Formula; Space group; Theory; Debye temperature θD from the average phonon frequency [K]
rhombohedral Ni2TaPS6; R3, no. 146; ML-r2SCAN+U; 457